Estimates, from a fitted model

compound | ML-estimated Debye characteristic temperature [K]
Ni2O7Os2, 470
Hf2MoTi, 190
V1.2Ge2.8O7, 540
PtRh2V, 420
ErIrLa, 160
BaGaN, 260
Pr0.98Sb0.6075Bi0.2025Te1.21, 210
Au3Ta, 220